Neural-network predictions

When Mg_Al in CdAl3As3Se (space group R3m) is calculated with ML-r²SCAN with HSE06 band edges (remark: further charges may be stable), the E(-1/0) - E_VBM is 0.1 eV.
When Ba2WO2N2 (space group P21/c) is calculated with ML-r²SCAN+U (remark: without LO-TO splitting), the highest optical phonon frequency at Γ is 968 cm⁻¹.
When La2Pd3Au4 (space group Cmcm) is calculated with ML-r²SCAN, the electron-phonon resistivity at 300 K is 39 μΩ-cm.
We ran ML-r²SCAN+rVV10 on PdCoO2(0001) grown on hexagonal CdSe(10-10) (remark: this method failed a lab check) and found that its interface separation energy is 2.2 J/m2.
We ran ML-r²SCAN+rVV10 on YRhSn2 (space group P4/nmm) and found that its unscreened plasma frequency is 4.5 eV.
We ran ML-r²SCAN+U on SrNaCoF6 (space group Pmmm) and found that its formation energy is -3.1 eV per atom.
When NbSbO4 (space group C2221) is calculated with ML-r²SCAN+U, the CBM effective mass is 1.5 m0.
When Cs6Na2Li4Br11Cl (space group Cmc21) is calculated with ML-r²SCAN, the modulus of elasticity in shear is 7 GPa.
When Pb3Bi2Te6 (space group R-3m) is calculated with ML-r²SCAN+rVV10, the effective mass of holes is 0.27 m0.
When MnGa4 (space group Im-3m) is calculated with ML-r²SCAN+rVV10, the predicted bandgap is 0.0 eV.
When Zr12Ni6Bi (space group R-3) is calculated with ML-r²SCAN, the modulus of elasticity in shear is 35 GPa.
When Na2Li4W3O12 (space group Pbcn) is calculated with ML-r²SCAN, the CBM effective mass is 10 m0.